Predictions of a model fitted to DFT for materials that may not exist:

- PrNiGe (space group Pnma), germanium diffusion via vacancies, path: the easiest: ML-r2SCAN on a learned potential's paths migration barrier 1.71 eV
- CaBiNiO<sub>5</sub> (space group P2<sub>1</sub>/c), oxygen diffusion via vacancies, ion charge: -2, path: the easiest: ML-HSE06 on a learned potential's paths migration barrier 0.84 eV
- Zn<sub>2</sub>HfO<sub>4</sub> (space group P4<sub>3</sub>22), oxygen diffusion via vacancies, ion charge: -2, path: the easiest: ML-r2SCAN on a learned potential's paths migration barrier 0.88 eV
- ScSbTe<sub>3</sub>P<sub>2</sub>Au<sub>6</sub>Se<sub>8</sub> (space group Pm), Sc<sub>i</sub> diffusion, ion charge: 3, path: the easiest: ML-r2SCAN+rVV10 on a learned potential's paths migration barrier 1.26 eV
- In<sub>2</sub>GaSb<sub>3</sub> (space group I-4m2), Sb<sub>i</sub> diffusion, path: the easiest: ML-HSE06 on a learned potential's paths migration barrier 0.38 eV
- Sc2O3 (space group Ia-3), O migration by the vacancy mechanism, charge: -2, path: the easiest: ML-r2SCAN on a learned potential's paths migration barrier 0.96 eV
- Ca5SrO6 (space group C2/m), O migration by the vacancy mechanism, charge: -2, path: the easiest: ML-HSE06 on a learned potential's paths migration barrier 1.57 eV
- MgZrO3 (space group Pnma), O migration by the vacancy mechanism, charge: -2, path: the easiest: ML-HSE06 on a learned potential's paths migration barrier 0.59 eV
- CeOs<sub>2</sub>Sn<sub>2</sub> (space group Fddd), tin diffusion via vacancies, path: the easiest: ML-r2SCAN on a learned potential's paths migration barrier 1.33 eV
- KTlPuCl<sub>6</sub> (space group P-31c), plutonium diffusion via vacancies, ion charge: 1, path: the easiest: ML-HSE06 on a learned potential's paths migration barrier 1.58 eV
- CaScAl<sub>2</sub>P<sub>7</sub> (space group P6<sub>3</sub>), scandium diffusion via vacancies, ion charge: 3, path: the easiest: ML-HSE06 on a learned potential's paths migration barrier 1.79 eV
- CoPdO2 (space group R-3m), O migration by the interstitial mechanism, path: the easiest: ML-r2SCAN+U on a learned potential's paths migration barrier 1.26 eV
- ordered Hf<sub>0.75</sub>Ti<sub>0.25</sub>Mg (space group Pbcn), magnesium diffusion via vacancies, path: the easiest: ML-r2SCAN on a learned potential's paths migration barrier 0.47 eV
- body-centered cubic arsenic, arsenic diffusion via vacancies, path: the easiest: ML-r2SCAN on a learned potential's paths migration barrier 0.57 eV
- lanthanum tantalate (LaTaO<sub>4</sub>) (space group P2/c), lanthanum diffusion via vacancies, ion charge: 3, path: the easiest: ML-HSE06 on a learned potential's paths migration barrier 2.37 eV
- LiCoS<sub>2</sub> (space group P-3m1), cobalt diffusion via vacancies, ion charge: 2, path: the easiest: ML-HSE06 on a learned potential's paths migration barrier 1.82 eV
- cadmium sulphate (space group Cmcm), V_O migration, ion charge: -2, path: the easiest: ML-r2SCAN+rVV10 on a learned potential's paths migration barrier 0.77 eV
- Cs<sub>2</sub>MgS<sub>3</sub> (space group Pbcm), magnesium diffusion via vacancies, ion charge: 3, path: the easiest: ML-HSE06 on a learned potential's paths migration barrier 1.10 eV
- CuNi3O6 (space group R3), Cu migration by the interstitial mechanism, path: the easiest: ML-r2SCAN on a learned potential's paths migration barrier 0.56 eV
- La<sub>3</sub>AsS<sub>3</sub> (space group P2<sub>1</sub>3), S<sub>i</sub> diffusion, path: the easiest: ML-HSE06 on a learned potential's paths migration barrier 0.53 eV
- SnMoO5 (space group Cc), Sn migration by the vacancy mechanism, charge: 2, path: the easiest: ML-HSE06 on a learned potential's paths migration barrier 1.93 eV
- La<sub>9</sub>AlGe<sub>3</sub>S<sub>21</sub> (space group Pm), Al<sub>i</sub> diffusion, ion charge: 2, path: the easiest: ML-r2SCAN on a learned potential's paths migration barrier 0.89 eV
- ordered Zr<sub>0.25</sub>Ti<sub>0.75</sub>N (space group Pm-3m), nitrogen diffusion via vacancies, path: the easiest: ML-r2SCAN on a learned potential's paths migration barrier 2.67 eV
- La4AlTe3 (space group I4/mmm), Te migration by the vacancy mechanism, path: the easiest: ML-r2SCAN+rVV10 on a learned potential's paths migration barrier 1.97 eV
- BaIr2Se2 (space group I4/mmm), Ba migration by the vacancy mechanism, path: the easiest: ML-r2SCAN on a learned potential's paths migration barrier 1.59 eV
- VON (space group P2<sub>1</sub>/c), oxygen diffusion via vacancies, ion charge: -2, path: the easiest: ML-HSE06 on a learned potential's paths migration barrier 0.99 eV
- LiNb<sub>14</sub>AlPtO<sub>39</sub> (space group P1), oxygen diffusion via vacancies, ion charge: 2, path: the easiest: ML-HSE06 on a learned potential's paths migration barrier 1.12 eV
- LiSm<sub>2</sub>YTe<sub>5</sub> (space group Cmc2<sub>1</sub>), samarium diffusion via vacancies, ion charge: 1, path: the easiest: ML-HSE06 on a learned potential's paths migration barrier 1.53 eV
- CaAuAl (space group Pnma), Al migration by the interstitial mechanism, path: the easiest: ML-r2SCAN on a learned potential's paths migration barrier 0.68 eV
- Mn2CuPt6 (space group C2/m), Mn migration by the vacancy mechanism, path: the easiest: ML-r2SCAN on a learned potential's paths migration barrier 1.42 eV
- AgInS2 (space group I-42d), Ag migration by the vacancy mechanism, charge: 1, path: the easiest: ML-r2SCAN on a learned potential's paths migration barrier 0.61 eV
- magnesium silicon phosphide (MgSiP<sub>2</sub>) (space group I-42d), Mg<sub>i</sub> diffusion, ion charge: 2, path: the easiest: ML-HSE06 on a learned potential's paths migration barrier 0.32 eV